Estimates for ideal, clean interfaces

Q: What does ML-estimated r²SCAN+rVV10 give for P6/mmm TiB2(10-12) on P4/mmm FePt(100)?
A: The work of separation is 4.2 J/m².

Task: estimate the ML-estimated r²SCAN+rVV10 result for rhombohedral HgIn(10-14) on orthorhombic Pt2Ge3(100).
Answer: work of separation 2.15 J/m²

Q: What does ML-estimated r²SCAN+rVV10 give for rhombohedral Sr2NI(10-14) on rhombohedral RbYS2(10-14)?
A: The work of separation is 1.02 J/m².

Task: estimate the ML-estimated r²SCAN+rVV10 result for tetragonal MoO2(001) on Heusler Co2MnGe(111).
Answer: work of separation 2.6 J/m²

Task: estimate the ML-estimated r²SCAN+rVV10 result for Fm-3m CeO2(111) on R-3 BiI3(0001).
Answer: work of separation 0.28 J/m²

Q: What does ML-estimated r²SCAN+rVV10 give for SnO2(101) (rutile type) with a Zn(0001) overlayer (remark: this method failed a lab check: a work of adhesion's change between two substrates)?
A: The work of separation is 1.35 J/m².

Q: What does ML-estimated r²SCAN+rVV10 give for orthorhombic Ru4Si3(010) on orthorhombic CrB(021)?
A: The work of separation is 4.99 J/m².

Q: What does ML-estimated r²SCAN+rVV10 give for NiSi2(111) (fluorite type) with a Ce(111) overlayer (remark: this method has passed no lab check, and failed one on pairs that react)?
A: The work of separation is 3.11 J/m².

Q: What does ML-estimated r²SCAN+rVV10 give for R-3m RbLaSe2(0001) on R-3m RbLuO2(10-14)?
A: The work of separation is 0.42 J/m².

Q: What does ML-estimated r²SCAN+rVV10 give for P212121 KAs(001) on P42/mnm MnF2(110)?
A: The work of separation is 0.74 J/m².

Q: What does ML-estimated r²SCAN+rVV10 give for D0a TaNi3(010) on trigonal SrMg2Sb2(0001) (remark: this method failed a lab check: work of separation)?
A: The work of separation is 2.6 J/m².

Q: What does ML-estimated r²SCAN+rVV10 give for cubic BaSnO3(110) on cubic InP(100)?
A: The work of separation is 1.37 J/m².

Q: What does ML-estimated r²SCAN+rVV10 give for P6/mmm ZrB2(10-11) on P42/mnm MoO2(001)?
A: The work of separation is 2.74 J/m².

Task: estimate the ML-estimated r²SCAN+rVV10 result for I41/amd Mo2N(100) on Pnma ThSe2(001) (remark: this method failed a lab check: work of separation).
Answer: work of separation 1.93 J/m²

Task: estimate the ML-estimated r²SCAN+rVV10 result for Fm-3m NbN(100) on P-43m Cu3TaS4(110) (remark: this method failed a lab check: work of separation).
Answer: work of separation 1.04 J/m²

Task: estimate the ML-estimated r²SCAN+rVV10 result for orthorhombic Ir2Si(001) on hexagonal ZnO(10-10) (remark: this method failed a lab check: work of separation).
Answer: work of separation 1.75 J/m²

Task: estimate the ML-estimated r²SCAN+rVV10 result for L12 NbIr3(100) on spinel MgSc2S4(100) (remark: this method failed a lab check: work of separation).
Answer: work of separation 2.34 J/m²

Task: estimate the ML-estimated r²SCAN+rVV10 result for rock-salt InTe(100) on hexagonal MgB2(10-11).
Answer: work of separation 1.32 J/m²

Q: What does ML-estimated r²SCAN+rVV10 give for cubic ZnS(110) on cubic CsPbCl3(110)?
A: The work of separation is 0.43 J/m².

Task: estimate the ML-estimated r²SCAN+rVV10 result for Nb2C(0001) (anti-CdI2 type) with a Zn(0001) overlayer (remark: this method has passed no lab check, and failed one on pairs that react).
Answer: work of separation 3.39 J/m²

Task: estimate the ML-estimated r²SCAN+rVV10 result for Ni2B(112) (CuAl2 type) with an AgMg(110) overlayer (remark: this method has passed no lab check, and failed one on pairs that react).
Answer: work of separation 2.97 J/m²

Q: What does ML-estimated r²SCAN+rVV10 give for orthorhombic Ti6Ge5(010) on tetragonal K2MgH4(001) (remark: this method failed a lab check: work of separation)?
A: The work of separation is 0.78 J/m².

Task: estimate the ML-estimated r²SCAN+rVV10 result for triclinic CaGe2O5(100) on orthorhombic MoO3(100).
Answer: work of separation 0.52 J/m²

Task: estimate the ML-estimated r²SCAN+rVV10 result for β′-TaRu(101) on cubic BaF2(111) (remark: this method failed a lab check: work of separation).
Answer: work of separation 1.07 J/m²

Q: What does ML-estimated r²SCAN+rVV10 give for cubic ZrRu(100) on β-Mo2N(001)?
A: The work of separation is 3.91 J/m².

Q: What does ML-estimated r²SCAN+rVV10 give for CaMoO4(112) (scheelite type) with an In(101) overlayer (remark: this method failed a lab check: a work of adhesion's change between two substrates)?
A: The work of separation is 0.42 J/m².

Task: estimate the ML-estimated r²SCAN+rVV10 result for R-3m RbLaS2(10-14) on I4/mmm Sr3Ti2O7(001).
Answer: work of separation 0.63 J/m²

Task: estimate the ML-estimated r²SCAN+rVV10 result for orthorhombic CsPbBr3(010) on orthorhombic Rb2PtS2(001).
Answer: work of separation 0.52 J/m²

Q: What does ML-estimated r²SCAN+rVV10 give for tetragonal Hf2Ge(112) on fcc Cu(110)?
A: The work of separation is 3.79 J/m².

Q: What does ML-estimated r²SCAN+rVV10 give for tetragonal ZrAl3(001) on hexagonal Nb2AlC(0001)?
A: The work of separation is 4.3 J/m².

Task: estimate the ML-estimated r²SCAN+rVV10 result for hexagonal Mg(0001) on rhombohedral GaF3(01-12) (remark: this method failed a lab check: work of separation).
Answer: work of separation 1.85 J/m²

Task: estimate the ML-estimated r²SCAN+rVV10 result for Nb2C(01−12) (anti-CdI2 type) with a Cr(110) overlayer (remark: this method has passed no lab check, and failed one on pairs that react).
Answer: work of separation 3.64 J/m²